Machine-learning estimates, not calculations

ML-estimated r2SCAN meta-GGA gives interstitial W (W_i) diffusion in InP (3+ charge state) a migration barrier of 1.7 eV.